MgAl2SnN4 [No. 121] by ML-DFT-r2SCAN -> Frohlich constant for electrons 0.56
Sr6MgHf(BO3)6 [R-3] by ML-DFT-r2SCAN -> Frohlich constant for electrons 5.2